Machine-learning estimates, not calculations

HfO2, interstitial In in charge state +1, monoclinic by ML-r2SCAN -> migration barrier 2.19 eV